| crystal | symmetry | method | shear modulus [GPa] |
|---|---|---|---|
| Cu2CdHfS4 | P-42m | ML-r2SCAN | 18.5 |
| La6Zn3As11Pd3 | Pmm2 | ML-r2SCAN | 40.1 |
| ScTi2N3 | C2/m | ML-r2SCAN | 196 |
| Al2CdHgO5 | I-42d | ML-r2SCAN | 37.1 |